# Neural-network predictions for possibly hypothetical materials (not calculations)

When F on S's site in AgInSeS in Cc is calculated with ML-DFT-HSE06 (remark: further charges may be stable), the transition level above valence band (+1/0) is 1.2 eV.
When Nb on Zr's site in ZrO2 in P21/c is calculated with ML-DFT-HSE06 (remark: further charges may be stable), the transition level above valence band (+1/0) is 3.7 eV.
We ran ML-DD-RSH-CAM on an oxygen self-interstitial (O_i) in Ge5SiO12 in P-1 (remark: further charges may be stable) and found that its transition level above valence band (+1/0) is 2.0 eV.
When a gallium vacancy defect (Vac_Ga) in Ga6Sn6Bi4O21 in P-1 is calculated with ML-DD-RSH-CAM (remark: further charges may be stable), the transition level above valence band (+1/0) is 0.8 eV.